Estimates for ideal, clean interfaces

{"compound": "Pm3̄m TaIr₃(111) on top of Fm3̄m Mg₂Sn(110)", "method": "ML-estimated r2SCAN+rVV10", "remark": "this method failed a lab check: work of separation", "work of separation [J/m²]": 2.78}
{"compound": "Fm3̄m LaMg₃(100) on top of Fm3̄m PtIn₂(111)", "method": "ML-estimated r2SCAN+rVV10", "work of separation [J/m²]": 2.04}
{"compound": "Im3̄m W(110) on top of P6̄m2 GaSe(0001)", "method": "ML-estimated r2SCAN+rVV10", "remark": "this method failed a lab check: work of separation", "work of separation [J/m²]": 0.98}
{"compound": "Pnma Pd3B(010) on Pm-3m ErMg(110)", "method": "ML-estimated r2SCAN+rVV10", "work of separation [J/m²]": 3.61}
{"compound": "Pmmn TaNi₃(001) on top of R3̄m PtCoO₂(0001)", "method": "ML-estimated r2SCAN+rVV10", "work of separation [J/m²]": 5.83}
{"compound": "Fd-3m ZrMo2(111) on P-3m1 MgI2(0001)", "method": "ML-estimated r2SCAN+rVV10", "remark": "this method failed a lab check: work of separation", "work of separation [J/m²]": 0.6}
{"compound": "R3̄m PtCoO₂(011̄2) on top of P6₃/mmc BN(0001)", "method": "ML-estimated r2SCAN+rVV10", "remark": "this method failed a lab check: work of separation", "work of separation [J/m²]": 0.4}
{"compound": "YF₃(001)/Fe(110) interface", "method": "ML-estimated r2SCAN+rVV10", "remark": "this method failed a lab check: a work of adhesion's change between two substrates", "work of separation [J/m²]": 0.92}